crystal & symmetry & case & theory & remark & result \\
\hline
stack with a mixed oxide of carbon (75%) and praseodymium (25%) between amorphous SiO$_{2}$ and amorphous HfO$_{2}$ & - & - & ML-r²SCAN & a learned potential made the glass; this method failed a lab check; the HfO2 is largely crystalline & ΔV$_{th}$ -0.618 V \\
Sn$_{2}$Ga$_{2}$O$_{5}$(0 0 1) & C2 & - & ML-r2SCAN+rVV10 & - & ionisation energy 5.43 eV \\
RuNiB & Fdd2 & - & ML-r²SCAN & - & elastic shear modulus 102 GPa \\
ordered Al$_{0.125}$In$_{0.75}$Ga$_{0.125}$As & P4$_{2}$/mcm & - & ML-r²SCAN & - & average linear thermal expansion coefficient at 300 K 5.6 10⁻⁶/K \\
Cd3ZnSe4 & P-43m & In on Cd's site & ML-HSE & further charges may be stable & (+1/0) CTL above the VBM 1.70 eV \\
amorphous (Ta$_{2}$O$_{5}$)$_{0.667}$(HfO$_{2}$)$_{0.183}$(TeO$_{2}$)$_{0.15}$ & - & - & ML-r2SCAN+rVV10 & a learned potential made the glass & mass density (ρ) 7.51 g/cc \\
Cd$_{2}$MgO$_{3}$ & Imm2 & Fe incorporated on the Mg sublattice (Fe$_{Mg}$), Δμ at the growth limit of lowest defect ΔH$_{f}$ & ML-r2SCAN with HSE06 band edges & further charges may be stable & defect formation energy at mid-gap -1.28 eV \\
Ga$_{8}$PbO$_{12}$Cl$_{4}$ & C2/m & - & ML-G0W0 with spin-orbit coupling & - & predicted bandgap 3.86 eV \\
amorphous Al$_{0.65}$Si$_{0.23}$B$_{0.12}$O$_{1.077}$N$_{0.359}$ & - & - & ML-r2SCAN+rVV10 & a learned potential made the glass & tensile modulus 150 GPa \\
La$_{2}$Ca$_{3}$S$_{6}$ & R-3m & La_Ca + Ca_La antisite pair, charge: 0 & ML-r2SCAN+rVV10 & - & antisite pair formation energy (nearby sites) 0.29 eV \\
AlBiGeO$_{4}$(1 0 0) & I-4 & from the bulk band edges & ML-HSE & - & ionisation energy 6.47 eV \\
Al$_{2}$Si$_{3}$GeS$_{9}$ & P1 & - & ML-r2SCAN+rVV10 & - & predicted bandgap 2.41 eV \\
AuNa$_{2}$CsO$_{2}$(1 0 1) & Pnnm & - & ML-r²SCAN & - & surface energy per unit area 0.37 J m-2 \\
amorphous (HfO$_{2}$)$_{0.688}$(SiO$_{2}$)$_{0.237}$(Al$_{2}$O$_{3}$)$_{0.075}$ & - & - & ML-r2SCAN+rVV10 & a learned potential made the glass & ΔE$_{f}$ -3.48 eV atom⁻¹ \\
CaGe$_{5}$Te$_{6}$ & C2/m & - & ML-r2SCAN+rVV10 & without LO-TO splitting & highest optical phonon frequency at Γ 194 1/cm \\
Mo$_{3}$Si contact to 6H-SiC (000-1) & - & - & ML-r²SCAN & - & interfacial energy γ 2.23 J m-2 \\
PdFeS & P4/nmm & - & ML-r²SCAN & - & elastic shear modulus 39.4 GPa \\
Ti$_{2}$La$_{2}$SiO$_{9}$ & C2/m & Co incorporated on the La sublattice (Co$_{La}$) & ML-DD-RSH-CAM & further charges may be stable & (+1/0) CTL above the VBM 1.06 eV \\
I4/mmm In(001) on Pm-3n Nb3Au(111) & - & - & ML-r2SCAN+rVV10 & this method failed a lab check & work of interfacial separation 2.87 J m-2 \\
tetragonal Cs$_{2}$HgO$_{2}$ (001)/orthorhombic LiC (101) heterojunction & - & - & ML-r2SCAN+rVV10 with HSE06 band edges & - & valence band offset E$_{v}$(film) − E$_{v}$(substrate) 1.53 eV \\
scheelite-type ReRbO$_{4}$(0 0 1) & - & from the bulk band edges & ML-r²SCAN & - & ionisation energy 7.92 eV \\
Si3B4 & P-1 & - & ML-r²SCAN & - & predicted bandgap 0.00 eV \\
Zn$_{2}$CaSe$_{3}$ & Cc & - & ML-r²SCAN & - & r2SCAN electronic dielectric constant 5.41 \\
Zr & P6$_{3}$/mmc & Pt at infinite dilution & ML-r²SCAN & - & solution energy relative to the elemental solute -1.28 eV \\
ZnS & R3m & H at an interstitial site (H$_{i}$), Δμ at the growth limit of lowest defect ΔH$_{f}$ & ML-r2SCAN with HSE06 band edges & further charges may be stable & defect formation energy at mid-gap 2.16 eV \\
amorphous Si$_{0.63}$K$_{0.21}$B$_{0.16}$O$_{1.398}$N$_{0.138}$ & - & - & ML-r²SCAN & a learned potential made the glass & zero-frequency dielectric constant 5.25 \\
monolayer SnSe on Co(10-10) & - & - & ML-r2SCAN+rVV10 & - & work of separation without relaxation 2.59 J m-2 \\
amorphous Ge$_{27}$As$_{9}$Te$_{31}$Se$_{33}$ (at.%) & - & - & ML-r2SCAN+rVV10 & a learned potential made the glass & tensile modulus 19.0 GPa \\
amorphous Ta$_{83}$Co$_{13}$Al$_{4}$ (at.%) & - & - & ML-r²SCAN & a learned potential made the glass; the modulus is about 15% above a fully relaxed glass's & tensile modulus 144 GPa \\
YbPuB$_{2}$O$_{6}$(21-34) & R-3 & - & ML-RPBE & - & RPBE-calculated adsorption energy E$_{ads}$ for OOH 3.12 eV \\
monolayer BiOI on Sn(101) & - & - & ML-r2SCAN+rVV10 with HSE06 band edges & this method failed a lab check & n-type Schottky barrier height -0.37 eV \\
amorphous Si$_{0.63}$Hf$_{0.37}$O$_{1.063}$N$_{0.624}$ & - & - & ML-r²SCAN & a learned potential made the glass & zero-frequency dielectric constant 10.5 \\